Surrogate-model predictions

When I4/mcm Mo5Si3(100) on Fm-3m Mg2Sn(110) is calculated with ML-predicted r2SCAN+rVV10 (remark: this method failed a lab check: work of separation), the work of separation is 2.2 J/m². We ran ML-predicted r2SCAN+rVV10 on BaSiO₃(001) (P2₁2₁2₁)/KNbO₃(100) (Amm2) and found that its work of separation is 0.6 J/m². When TiAl₃(001) (I4/mmm)/RbNdSe₂(0001) (R3̄m) is calculated with ML-predicted r2SCAN+rVV10 (remark: this method failed a lab check: work of separation), the work of separation is 0.4 J/m². When As(0001) (R3̄m)/CdS(112̄0) (P6₃mc) is calculated with ML-predicted r2SCAN+rVV10 (remark: this method failed a lab check: work of separation), the work of separation is 0.3 J/m². We ran ML-predicted r2SCAN+rVV10 on Fe₃O₄(110) (Fd3̄m)/AlO₂H(100) (Pnma) (remark: this method failed a lab check: work of separation) and found that its work of separation is 1.7 J/m². When Ni(111) (Fm3̄m)/Ni₃N(112̄1) (P6₃22) is calculated with ML-predicted r2SCAN+rVV10, the work of separation is 3.9 J/m². We ran ML-predicted r2SCAN+rVV10 on MgAg(100) (Pm3̄m)/SiC(110) (F4̄3m) (remark: this method failed a lab check: work of separation) and found that its work of separation is 2.1 J/m². When CoSi(100) (P2₁3)/Ti₈C₅(011̄2) (R3̄m) is calculated with ML-predicted r2SCAN+rVV10, the work of separation is 3.9 J/m². We ran ML-predicted r2SCAN+rVV10 on Pm-3m LaZn(100) on I4/mcm Co2B(211) and found that its work of separation is 3.6 J/m². When HfIr₃(100) (Pm3̄m)/Sr₂ZnN₂(110) (I4/mmm) is calculated with ML-predicted r2SCAN+rVV10 (remark: this method failed a lab check: work of separation), the work of separation is 2.2 J/m². When AuSn(101̄0) (P6₃/mmc)/Ni₃Si(111) (Pm3̄m) is calculated with ML-predicted r2SCAN+rVV10, the work of separation is 2.2 J/m². When Be(0001) on Mo2B(101) (CuAl2 structure) is calculated with ML-predicted r2SCAN+rVV10 (remark: this method has passed no lab check, and failed one on pairs that react), the work of separation is 4.2 J/m². We ran ML-predicted r2SCAN+rVV10 on P6/mmm YB2(10-11) on P63/mmc Pm(0001) and found that its work of separation is 2.4 J/m². We ran ML-predicted r2SCAN+rVV10 on HfSi₂(010) (Cmcm)/BaSe₃(100) (P4̄2₁m) (remark: this method failed a lab check: work of separation) and found that its work of separation is 2.5 J/m². We ran ML-predicted r2SCAN+rVV10 on Nb₂GaC(0001) (P6₃/mmc)/BaPdS₂(110) (Cmcm) (remark: this method failed a lab check: work of separation) and found that its work of separation is 3.3 J/m². We ran ML-predicted r2SCAN+rVV10 on Rb₃AuO(110) (Pm3̄m)/BaO₂(001) (I4/mmm) and found that its work of separation is 0.5 J/m². We ran ML-predicted r2SCAN+rVV10 on SmRh(100) (Pm3̄m)/Y₂Ti₂O₇(110) (Fd3̄m) (remark: this method failed a lab check: work of separation) and found that its work of separation is 1.9 J/m². We ran ML-predicted r2SCAN+rVV10 on Ti₂AlC(0001) (P6₃/mmc)/KI(100) (Fm3̄m) (remark: this method failed a lab check: work of separation) and found that its work of separation is 0.5 J/m². When P63mc GaN(10-10) on R-3 MgPdF6(01-12) is calculated with ML-predicted r2SCAN+rVV10, the work of separation is 1.2 J/m². We ran ML-predicted r2SCAN+rVV10 on FeBO₃(101̄4) (R3̄c)/Rb₂S(111) (Fm3̄m) and found that its work of separation is 0.6 J/m². We ran ML-predicted r2SCAN+rVV10 on Ru₅Si₃(010) (Pbam)/CuMnAs(001) (P4/nmm) and found that its work of separation is 3.7 J/m². We ran ML-predicted r2SCAN+rVV10 on CaCN₂(011̄2) (R3̄m)/InGaSb₂(112) (P4̄m2) [zincblende (110)] and found that its work of separation is 0.3 J/m². When ZnSe(110) (F4̄3m)/InI(010) (Cmcm) is calculated with ML-predicted r2SCAN+rVV10, the work of separation is 0.3 J/m². We ran ML-predicted r2SCAN+rVV10 on ZrH₂(101) (I4/mmm)/HfSi₂(010) (Cmcm) and found that its work of separation is 2.6 J/m².